These calculated values have been blurred a little, so none is exact.

If you need the unrelaxed work of adhesion for the interface between crystalline Nb<sub>3</sub>Pd and amorphous HfO<sub>2</sub> (remark: a learned potential made the glass), approximate r²SCAN gives 3.2 J/m2.
Turning to the interface between crystalline Mo<sub>3</sub>Ta and amorphous ZrO<sub>2</sub> (remark: a learned potential made the glass), the approximate r²SCAN unrelaxed work of adhesion amounts to 3.31 J/m2.
Approximate r2SCAN+rVV10 puts the rigid work of separation for the Cr (100)–1L-phosphorene interface (remark: the sheet didn't stay whole) at 6.6 J/m2.
If approximate r2SCAN+rVV10 is used for the PtTe–1L-WSi<sub>2</sub>N<sub>4</sub> interface, the resulting rigid work of separation is about 0.2 J/m2.
The predicted rigid work of separation for the TiN (110)–1L-BiOCl interface (remark: the sheet didn't stay whole), using approximate r2SCAN+rVV10, is 2.68 J/m2.
Applied to the Td-WTe<sub>2</sub>–1L-WS<sub>2</sub> interface, approximate r2SCAN+rVV10 gives the rigid work of separation as about 0.58 J/m2.
Result for the Ag (111)–1L-ZrS<sub>2</sub> interface, approximate r2SCAN+rVV10 level, rigid work of separation: about 0.8 J/m2.
For reference, the approximate r²SCAN unrelaxed work of adhesion for the interface between crystalline Zr<sub>3</sub>NbN<sub>4</sub> and amorphous HfO<sub>2</sub>, interfacial oxygen 7 nm⁻² (remark: a learned potential made the glass) is about 5.2 J/m2.
The rigid work of separation obtained with approximate r2SCAN+rVV10 for the MoSi<sub>2</sub> (110)–1L-WSi<sub>2</sub>N<sub>4</sub> interface is 0.77 J/m2.
For the interface between CoTc and amorphous ZrO<sub>2</sub> (remark: a learned potential made the glass), the unrelaxed work of adhesion at the approximate r²SCAN level of theory is about 2.41 J/m2.
In the approximate r2SCAN+rVV10 description of the Sn (100)–1L-GeS interface, the rigid work of separation is about 1.3 J/m2.
The approximate r²SCAN prediction for the unrelaxed work of adhesion of Ti3Nb on amorphous SiO2 (remark: a learned potential made the glass) is about 3.03 J/m2.
In the case of the interface between largely disordered LuNi and amorphous ZrO<sub>2</sub>, interfacial oxygen 2 nm⁻² (remark: a learned potential made the glass), the unrelaxed work of adhesion from approximate r²SCAN is about 4.86 J/m2.
